Machine-learning estimates, not calculations

cobalt disilicide (111) on iridium oxide (100) by estimated r²SCAN+rVV10 → interface separation energy 3.7 J/m^2
Fddd TiSi2(010) on F-43m ZnTe(110) by estimated r²SCAN+rVV10 (remark: this method failed a lab check: work of separation) → interface separation energy 1.03 J/m^2
iron rhodium (110) on sodium bromide (100) by estimated r²SCAN+rVV10 (remark: this method failed a lab check: work of separation) → interface separation energy 0.7 J/m^2
Nb₃Si₂(111) on VIr₃(100) by estimated r²SCAN+rVV10 → interface separation energy 5.09 J/m^2
TiAlN₂(001) [rock salt (100)] on Ir₃Si₄(100) by estimated r²SCAN+rVV10 → interface separation energy 2.51 J/m^2
antimony selenide (101) on zinc selenide (110) by estimated r²SCAN+rVV10 → interface separation energy 0.26 J/m^2
Immm V3B4(001) on Pm-3m Ba3SnO(110) by estimated r²SCAN+rVV10 → interface separation energy 1.3 J/m^2
Pm-3m YbPd(110) on R-3c AlF3(10-14) by estimated r²SCAN+rVV10 (remark: this method failed a lab check: work of separation) → interface separation energy 1.48 J/m^2